Properties predicted by machine learning for materials that may not exist (not calculations).

ML-DFT-r2SCAN run on Ni₅ZrO₄(BO₃)₂(1 0 0) surface in Pnma, from the bulk band edges finished: ionization potential = 5.7 eV
ML-r2SCAN+rVV10 run on C5H7N9 in Pc finished: formation energy = 0.1 eV/atom
ML-r2SCAN+rVV10 run on Ca₂PbSnTeSe₃ in R3m finished: hole mass = 0.3 m_e
ML-r2SCAN+rVV10 with HSE06 band edges run on Sb(0001) on TiO2-ended BaTiO₃(001) finished: electron barrier = 0.6 eV
ML-DFT-r2SCAN run on GeAl in Pm3̄m finished: resistivity at 300 K = 10 μΩ cm
ML-DFT-r2SCAN run on Mg7CrIn2Cu2Pd4 in P-6m2 finished: shear modulus = 33 GPa
ML-r2SCAN+rVV10 run on amorphous zinc indium silicon oxide (Zn₀.₅₂In₀.₃₉Si₀.₀₉O₁.₂₈₅) (remark: a learned potential made the glass) finished: formation energy = -1.8 eV/atom
ML-r2SCAN+U+rVV10 run on C₃Cs₉F₆N₃O₂V₂ in P222₁, neutral oxygen monovacancy (v_O), under oxygen-rich conditions finished: formation energy = 5.4 eV
ML-HSE06 + SOC run on GaAs₁₋ₓPₓ (x = 0.1875)/Zn₀.₅Mg₀.₅S₀.₈₇₅Te₀.₁₂₅, (110) orientation, at the in-plane lattice constant of Ge (remark: this method failed a lab check) finished: electron barrier from the first layer into the second = 0.2 eV
ML-r2SCAN+rVV10 run on Li₅YbPdBr₁₀ in P2₁/c finished: hole mass = 4 m_e
ML-DFT-r2SCAN run on GaSi₁₄Sb(1 1 1) surface in F4̄3m finished: surface energy = 1.3 J/m2
ML-DFT-r2SCAN run on Tl₂Ag₂O₅ in C2/m, neutral silver monovacancy (VAg), under silver-rich conditions finished: formation energy = 1.5 eV